Machine-learning estimates, not calculations

zinc-blende BN (space group F-43m, No. 216), Y(i) migration, triply positive
functional: estimated HSE
migration barrier: 2.75 eV

YF3 (space group Pnma), Ga migration by the interstitial mechanism, orthorhombic, charge +1
functional: surrogate r²SCAN
migration barrier: 1.05 eV

ZrO2 (space group P42/nmc), W migration by the interstitial mechanism, tetragonal, charge +1
functional: surrogate r²SCAN
migration barrier: 1.95 eV

β-Ga2O3 (space group C2/m, No. 12), Ta(i) migration, doubly positive
functional: estimated r²SCAN
migration barrier: 1.24 eV

rutile GeO2 (space group P42/mnm, No. 136), Mo(i) migration, net charge +4
functional: estimated HSE
migration barrier: 1.86 eV

corundum Al2O3 (space group R-3c, No. 167), Mn–vacancy pair moving on the Al sublattice, singly positive
functional: ML-r²SCAN
migration barrier: 2.82 eV

zinc-blende AsB (space group F-43m, No. 216), Cd–vacancy pair moving on the B sublattice, net charge 0
functional: ML-r²SCAN
migration barrier: 3.83 eV

Y2O3 (space group Ia-3), Ar migration by the interstitial mechanism, bixbyite, charge 0
functional: estimated HSE
migration barrier: 1.23 eV

rhombohedral FOY (space group R-3m, No. 166), Fe(i) migration, net charge 0
functional: ML-estimated r²SCAN
migration barrier: 1.66 eV

bcc Nb (space group Im-3m, No. 229), Ge–vacancy pair moving on the Nb sublattice
functional: ML-r²SCAN
migration barrier: 0.98 eV

zircon-type O4SiZr (space group I41/amd, No. 141), Be(i) migration, doubly positive
functional: ML-estimated HSE
migration barrier: 0.42 eV

wurtzite GaN (space group P63mc, No. 186), H(i) migration, singly negative
functional: ML-predicted HSE
migration barrier: 1.72 eV

zinc-blende InP (space group F-43m, No. 216), Cl–vacancy pair moving on the P sublattice, singly negative
functional: ML-r²SCAN
migration barrier: 2.26 eV

rock-salt NZr (space group Fm-3m, No. 225), Y–vacancy pair moving on the Zr sublattice
functional: ML-predicted r²SCAN
migration barrier: 3.98 eV

Cu2O (space group Pn-3m), Al migration by the interstitial mechanism, cuprite, charge +3
functional: ML-predicted r²SCAN
migration barrier: 0.77 eV

NiSi (space group Pnma), Li migration by the vacancy mechanism, orthorhombic, on Si's site, paired with a vacancy of Si
functional: ML-predicted r²SCAN
migration barrier: 1.57 eV

hexagonal La2O3 (space group P-3m1, No. 164), Zr(i) migration, net charge +4
functional: estimated r²SCAN
migration barrier: 1.93 eV

HfO2 (space group Pca21), N migration by the interstitial mechanism, polar orthorhombic, charge +1
functional: estimated HSE
migration barrier: 1.52 eV

rutile O2Sn (space group P42/mnm, No. 136), W(i) migration, singly positive
functional: estimated r²SCAN
migration barrier: 1.16 eV

zinc-blende AlAs (space group F-43m, No. 216), Zr(i) migration, singly positive
functional: ML-HSE
migration barrier: 2.13 eV

tetragonal OSn (space group P4/nmm, No. 129), K(i) migration, singly positive
functional: estimated r²SCAN
migration barrier: 0.61 eV

rock-salt MgO (space group Fm-3m, No. 225), B(i) migration, singly positive
functional: ML-predicted r²SCAN
migration barrier: 1.68 eV

GaAs (space group F-43m), Si migration by the vacancy mechanism, zinc-blende, on As's site, paired with a vacancy of As, charge -1
functional: surrogate r²SCAN
migration barrier: 2.7 eV

WSe2 (space group P63/mmc), In migration by the interstitial mechanism, bulk 2H, charge +1
functional: ML-predicted HSE
migration barrier: 1.54 eV

rhombohedral AlLaO3 (space group R-3c, No. 167), Cr(i) migration, triply positive
functional: ML-estimated r²SCAN
migration barrier: 2.08 eV

garnet Al5O12Y3 (space group Ia-3d, No. 230), Zr(i) migration, net charge +4
functional: ML-predicted r²SCAN
migration barrier: 1.73 eV

bixbyite O3Sc2 (space group Ia-3, No. 206), Ca–vacancy pair moving on the Sc sublattice, net charge -4
functional: surrogate r²SCAN
migration barrier: 2.59 eV

zinc-blende CdTe (space group F-43m, No. 216), Ti(i) migration, doubly positive
functional: ML-predicted HSE
migration barrier: 1.04 eV

anatase O2Ti (space group I41/amd, No. 141), F(i) migration, singly negative
functional: ML-estimated HSE
migration barrier: 0.58 eV

ZnSe (space group F-43m), Mo migration by the vacancy mechanism, zinc-blende, on Zn's site, paired with a vacancy of Zn, charge -2
functional: ML-r²SCAN
migration barrier: 1.62 eV

diamond-cubic Ge (space group Fd-3m, No. 227), Lu–vacancy pair moving on the Ge sublattice, singly negative
functional: ML-r²SCAN
migration barrier: 1.7 eV

β-N4Si3 (space group P63/m, No. 176), interstitial vanadium diffusion, singly positive
functional: surrogate r²SCAN
migration barrier: 0.6 eV